Compound, Theory, Remark, Energy per unit area required to separate the layers [J/m^2]
BL TiCl3 (SG #151), ML-r²SCAN+rVV10, this method failed a lab check, 0.187
bilayer GeF4, ML-r²SCAN+rVV10, this method failed a lab check, 0.318
TiNbSe4 bilayer, ML-r²SCAN+rVV10, this method failed a lab check, 0.356
bilayer FeCl2O8, ML-r²SCAN+rVV10, this method failed a lab check, 0.214
CuC4H2O4(H2O)2 bilayer, ML-r²SCAN+rVV10, this method failed a lab check, 0.452
V2PdS6 bilayer, ML-r²SCAN+rVV10, this method failed a lab check, 0.368
GeI2 bilayer, ML-r²SCAN+rVV10, this method failed a lab check, 0.202
Ni3Te4 bilayer, ML-r²SCAN+rVV10, this method failed a lab check, 0.600
La2PTe2 bilayer, ML-r²SCAN+rVV10, this method failed a lab check, 0.296
bilayer LuCl3, ML-r²SCAN+rVV10, this method failed a lab check, 0.169
RbF(H2O)2 bilayer, ML-r²SCAN+rVV10, this method failed a lab check, 0.551
Al3Se4 bilayer, ML-r²SCAN+rVV10, this method failed a lab check, 0.266
ScBr3 bilayer, ML-r²SCAN+rVV10, this method failed a lab check, 0.179
NbIrTe4 bilayer, ML-r²SCAN+rVV10, this method failed a lab check, 0.364
Mg3Pb2O5(OH)4 bilayer, ML-r²SCAN+rVV10, this method failed a lab check, 0.543
CoI2 bilayer, ML-r²SCAN+rVV10, this method failed a lab check, 0.217
Sb2AsSe2 bilayer, ML-r²SCAN+rVV10, this method failed a lab check, 0.374
bilayer MnSeS4, ML-r²SCAN+rVV10, this method failed a lab check, 0.300
bilayer LuBr(OH)2 (group 62), ML-r²SCAN+rVV10, this method failed a lab check, 0.747
bilayer ZrBiO4, ML-r²SCAN+rVV10, this method failed a lab check, 0.451
FePS3 bilayer, ML-r²SCAN+rVV10, this method failed a lab check, 0.269
bilayer Bi4Te3Se3, ML-r²SCAN+rVV10, this method failed a lab check, 0.292
Cr3Te4 bilayer, ML-r²SCAN+rVV10, this method failed a lab check, 0.390
InOCl bilayer, ML-r²SCAN+rVV10, this method failed a lab check, 0.211
ZrTe2 bilayer, ML-r²SCAN+rVV10, this method failed a lab check, 0.323
bilayer CdCl2, ML-r²SCAN+rVV10, this method failed a lab check, 0.181
Nb2PdS6 bilayer, ML-r²SCAN+rVV10, this method failed a lab check, 0.350
FeTeSe4 bilayer, ML-r²SCAN+rVV10, this method failed a lab check, 0.336
ScMgTe4 bilayer, ML-r²SCAN+rVV10, this method failed a lab check, 0.347
bilayer NbIrAs4, ML-r²SCAN+rVV10, this method failed a lab check, 0.444
SnBi2S4 bilayer, ML-r²SCAN+rVV10, this method failed a lab check, 0.280
bilayer SiS2, ML-r²SCAN+rVV10, this method failed a lab check, 0.232